Please note that all values here are machine-learned estimates of the indicated method's results, not actual calculations or measurements. Some random noise has been added.

Entry for the Mo(110)/rock salt-type TaN(001) stack with 2.1e14 atoms/cm² of Mg between the layers (remark: not checked against measurements): ML-predicted r2SCAN relaxed separation work = about 2.47 J/m².
The table lists the ML-predicted r2SCAN+rVV10 relaxed interfacial work of separation for an overlayer of Cu3Au(111) on ZrO2(101) (tetragonal zirconia structure) with H at an areal density of 13.9 nm^-2 at the buried interface (remark: this method failed a lab check: a work of adhesion's change between two substrates) as about 0.80 J/m².
For Ir(111) on wolframite-type MgWO4(010) with 9.5 atoms of S per square nanometre where the two meet (remark: not checked against measurements), the relaxed film-substrate work of separation at the ML-predicted r2SCAN level of theory is 0.08 J/m2.
The entry for VN(001) (rock salt structure) covered first with 10.6 atoms/nm² of P and then with Sn(100) (remark: this method has passed no lab check, and failed one on pairs that react) records the ML-predicted r2SCAN+rVV10 relaxed adhesion energy (work per area to split the interface, minimized over which surface keeps the impurity) as 0.8 J/m2.
The ML-predicted r2SCAN+rVV10 work of separation (relaxed, with the impurity staying on whichever surface gives the lower energy) for Y(0001) in contact with MoB(112) (α-MoB structure) across an interface containing 7.8e14 Mn atoms per square centimetre (remark: this method has passed no lab check, and failed one on pairs that react) is 3.8 J/m2.
Applied to Cr(110) deposited over an amount of C equivalent to 0.42 ML on rutile-type TiO2(100) (remark: not checked against measurements), ML-predicted r2SCAN gives the relaxed separation energy per unit area as 1.29 J/m².
As for Ag(111) on LaScO3(001) (orthorhombic perovskite structure) with 5.7 atoms/nm² of N between them (remark: this method failed a lab check: a work of adhesion's change between two substrates), the relaxed separation work with ML-predicted r2SCAN+rVV10 comes out at about 0.8 J/m2.
ML-predicted r2SCAN predicts the relaxed work of adhesion for Sn(100) on rhombohedral MoB2-type MoB2(10-14) with 6.4 atoms/nm² of Mn trapped beneath the film (remark: not checked against measurements) to be 2.68 J/m2.
The ML-predicted r2SCAN work of separation for the Au(111)-on-SrF2(111) (fluorite structure) interface carrying 10.9 B atoms per square nanometre (remark: not checked against measurements) is 0.2 J/m2.
